1. rhombohedral Ba-Au-Ti compound BaAuTi₂ (R3̄m): ML-r2SCAN atomic volume 26 Å^3/atom
2. MgMnO3 (Ibca): ML-HSE06 atomic volume 10.2 Å^3/atom
3. trigonal CaMgInSnP (P3m1): ML-r2SCANh atomic volume 26 Å^3/atom
4. orthorhombic V-Fe-Pt compound VFe₂Pt₂ (Cmcm): ML-r2SCAN atomic volume 14 Å^3/atom
5. cubic bismuth iron oxide Bi₃Fe₃O₁₁ (Pn3̄): ML-r2SCAN atomic volume 12 Å^3/atom
6. hexagonal titanium indium aluminum germanide TiIn₂AlGe₈ (P6/mmm): ML-r2SCAN atomic volume 21 Å^3/atom
7. tetragonal Y₅Cr₈Cu₂Pd₄S₁₇ (P4̄m2): ML-r2SCAN atomic volume 18 Å^3/atom
8. orthorhombic Ti-Mn-Sn compound TiMnSn₂ (Cmcm): ML-r2SCAN atomic volume 20 Å^3/atom